Surrogate-model predictions

The W–Ca complex ($\mathrm{W_{In}}$–$\mathrm{Ca_{In}}$) in c-In$_{2}$O$_{3}$ was studied in ML-estimated HSE06, where its binding energy (positive if they attract) (Fermi level at the conduction band's bottom) equals 1.35 eV.
Within ML-HSE06, S on O's site next to interstitial Cr in HfZrO4 [Pc] (an ordered alloy) is found to have a binding energy (positive if they attract) (S_O(0) + Cr_i(+3) → S_O–Cr_i(+3)) of 0.46 eV.
Within ML-HSE06, the Y–Nb complex ($\mathrm{Y_{In}}$–$\mathrm{Nb_{Zn}}$) in InGaZnO$_{4}$ [P2/m, no. 10] (ordered arrangement of the alloy atoms) is found to have a binding energy (positive if they attract) (Nb_Zn(+3) + Y_In(0) → Nb_Zn–Y_In(+3)) of 0.12 eV.
N on O's site next to Sn on Al's site in α-Al2O3 [R-3c] was studied in ML-predicted HSE06 (remark: shallow levels aren't counted), where its transition level below conduction band (+1/0) equals 6.12 eV.